A fitted model's guesses for real and hypothetical materials (not simulated directly)

Calculations on a Bi contact to ZnO (10-10) with ML-r2SCAN with HSE06 band edges (remark: this method failed a lab check) yield a φBn of 0.1 eV.
Calculations on the (22-1) surface of ZnNiTe3O8 (C2) with an ML model of the study of adsorption in HSE06 (starting from r2SCAN's structures) yield a hydrogen adsorption energy calculated with the HSE06 hybrid functional of 0.0 eV.